Estimates for ideal, clean interfaces

{"compound": "Pm-3m ErMg(111) on R-3m LiRhO2(0001)", "method": "ML-r2SCAN+rVV10", "remark": "this method failed a lab check: work of separation", "work of separation [J/m²]": 2.8}
{"compound": "Pm-3m BaZrO3(110) with a Pca2_1 HfO2(110) overlayer", "method": "ML-r2SCAN+rVV10", "work of separation [J/m²]": 2}
{"compound": "R3m CsGeI3(11-20) with an Imma NiFe2O4(100) [spinel (110)] overlayer", "method": "ML-r2SCAN+rVV10", "work of separation [J/m²]": 0.6}
{"compound": "Cmcm SrSn(001) with a Fm-3m Pd(100) overlayer", "method": "ML-r2SCAN+rVV10", "work of separation [J/m²]": 2.6}
{"compound": "R-3m Ba3V2O8(0001) with a P6_3/mmc Co(0001) overlayer", "method": "ML-r2SCAN+rVV10", "remark": "this method failed a lab check: work of separation", "work of separation [J/m²]": 0.4}
{"compound": "Fm-3m Na2Se(110) with a Fm-3m Pt(110) overlayer", "method": "ML-r2SCAN+rVV10", "remark": "this method failed a lab check: work of separation", "work of separation [J/m²]": 1.6}
{"compound": "Pm-3m ErMg(100) with a Fm-3m LaBi(100) overlayer", "method": "ML-r2SCAN+rVV10", "work of separation [J/m²]": 1.5}
{"compound": "Pm-3m YPt3(110) with a P6_3/mmc NiSb(10-11) overlayer", "method": "ML-r2SCAN+rVV10", "work of separation [J/m²]": 3.1}